Machine-learning estimates, not calculations

Compound, Symmetry, Case, Functional, Migration barrier [eV]
WS2, P63/mmc, "Cu migration by the interstitial mechanism, bulk 2H, charge +2", surrogate r²SCAN, 0.61
ZnO (zinc monoxide), "P63mc, #186", "interstitial titanium (Ti_i) diffusion, wurtzite, charge state +4", ML-estimated r²SCAN, 1.55
TiO2 (titanium(IV) oxide), "P42/mnm, #136", "interstitial iron (Fe_i) diffusion, rutile, charge state +3", ML-estimated r²SCAN, 1.3
C, Fd-3m, "Ag migration by the interstitial mechanism, diamond-cubic, charge -1", ML-predicted HSE06, 5.39
Y3Al5O12 (yttrium aluminium garnet), "Ia-3d, #230", "interstitial chromium (Cr_i) diffusion, garnet, charge state 0", ML-estimated r²SCAN, 0.65
CaF2 (calcium difluoride), "Fm-3m, #225", "interstitial arsenic (As_i) diffusion, fluorite-type, charge state +1", surrogate r²SCAN, 1.12
Pt (platinum), "Fm-3m, #225", "platinum-vacancy-assisted migration of platinum-site silver, fcc", ML-estimated r²SCAN, 1.47
CoSi2 (cobalt disilicide), "Fm-3m, #225", "silicon-vacancy-assisted migration of silicon-site tungsten, fluorite-type", ML-r²SCAN, 2.32
ZnSe, F-43m, "Zr migration by the interstitial mechanism, zinc-blende, charge +2", ML-predicted r²SCAN, 1.34
AlAs (aluminium arsenide), "F-43m, #216", "interstitial tungsten (W_i) diffusion, zinc-blende, charge state +3", estimated HSE06, 1.71
SnO (tin(II) oxide), "P4/nmm, #129", "interstitial tantalum (Ta_i) diffusion, tetragonal, charge state 0", ML-predicted HSE06, 1.17
BeO (beryllium monoxide), "P63mc, #186", "interstitial sulfur (S_i) diffusion, wurtzite, charge state -2", ML-estimated r²SCAN, 2.35
Cu2O (red copper oxide), "Pn-3m, #224", "interstitial silver (Ag_i) diffusion, cuprite, charge state +1", surrogate HSE06, 0.28
SrTiO3, I4/mcm, "Al migration by the interstitial mechanism, tetragonal, charge +1", ML-predicted r²SCAN, 1.17
MgO, Fm-3m, "C migration by the interstitial mechanism, rock-salt, charge +2", ML-estimated HSE06, 1.87
ordered Si0.5Ge0.5, "F-43m, #216", "interstitial ruthenium (Ru_i) diffusion, ordered zinc-blende, charge state +1", ML-predicted r²SCAN, 0.85
ZnTe (zinc telluride), "F-43m, #216", "interstitial phosphorus (P_i) diffusion, zinc-blende, charge state -1", estimated r²SCAN, 0.67
Al2O3 (aluminum(III) oxide), "C2/m, #12", "interstitial bromine (Br_i) diffusion, θ-phase, charge state +3", surrogate HSE06, 1.1
SnO2 (tin(IV) oxide), "P42/mnm, #136", "interstitial tungsten (W_i) diffusion, rutile, charge state +2", ML-estimated HSE06, 1.58
BN (boron nitride), "F-43m, #216", "interstitial copper (Cu_i) diffusion, zinc-blende, charge state 0", ML-r²SCAN, 0.6
ZrSiO4 (zirconium(IV) silicate), "I41/amd, #141", "oxygen-vacancy-assisted migration of oxygen-site selenium, zircon-type, charge state +2", ML-estimated r²SCAN, 2.89
InP (indium monophosphide), "F-43m, #216", "interstitial tungsten (W_i) diffusion, zinc-blende, charge state 0", ML-predicted HSE06, 1.28
ZnS (zinc monosulfide), "F-43m, #216", "zinc-vacancy-assisted migration of zinc-site titanium, zinc-blende, charge state 0", ML-predicted r²SCAN, 1.49
GaP (gallium monophosphide), "F-43m, #216", "interstitial molybdenum (Mo_i) diffusion, zinc-blende, charge state +2", ML-estimated r²SCAN, 1.32
CdTe, F-43m, "Ar migration by the interstitial mechanism, zinc-blende, charge 0", ML-estimated r²SCAN, 0.84
HfO2 (hafnium(IV) oxide), "P21/c, #14", "interstitial tungsten (W_i) diffusion, monoclinic, charge state +6", surrogate r²SCAN, 2.4
Ta (elemental tantalum), "Im-3m, #229", "tantalum-vacancy-assisted migration of tantalum-site magnesium, bcc", surrogate r²SCAN, 0.83
Y2O3 (yttrium sesquioxide), "Ia-3, #206", "oxygen-vacancy-assisted migration of oxygen-site arsenic, bixbyite, charge state -1", ML-predicted r²SCAN, 2.9
HfSiO4 (hafnium(IV) silicate), "I41/amd, #141", "interstitial manganese (Mn_i) diffusion, zircon-type, charge state +3", ML-predicted r²SCAN, 0.72
La2O3 (lanthanum sesquioxide), "P-3m1, #164", "lanthanum-vacancy-assisted migration of lanthanum-site copper, hexagonal, charge state -5", ML-estimated r²SCAN, 1.26
ZrO2 (zirconium(IV) oxide), "P42/nmc, #137", "interstitial iron (Fe_i) diffusion, tetragonal, charge state +3", ML-estimated HSE06, 2.19
TaC, Fm-3m, "Au migration by the vacancy mechanism, rock-salt, on C's site, paired with a vacancy of C", ML-estimated r²SCAN, 4.03